Approximate values from a learned model for known or invented materials (not calculations)

When PbGa8O12F4 [C2/m] is calculated with ML-r²SCAN, the effective mass of electrons is 0.34 mₑ.
When Zr2CoAs [P21/m] is calculated with ML-r²SCAN (remark: without LO-TO splitting), the ω_max(Γ) is 273 1/cm.
We ran ML-r²SCAN on Y28.5Si9.1Al3.7O42.8N15.8 glass (remark: a learned potential made the glass) and found that its per-atom formation energy is -2.95 eV atom⁻¹.
When the interface between YNi3 and aluminum antimonide (110) is calculated with ML-r2SCAN with HSE06 band edges (remark: this method failed a lab check), the Schottky barrier height for electrons is 0.73 eV.
We ran ML-r²SCAN on Ta2Te2O11 [P-1] and found that its effective mass of holes is 4.3 mₑ.
We ran ML-r2SCAN+rVV10 on amorphous Hf41Ga11Se25Te23 (remark: a learned potential made the glass) and found that its gravimetric density is 9.04 g cm⁻³.
When CaNi3S4 [Pm-3n] is calculated with ML-r²SCAN, the E_form is -0.86 eV atom⁻¹.
We ran ML-HSE06 on Pb4GeSe5 [I4] and found that its predicted E_gap is 0.92 eV.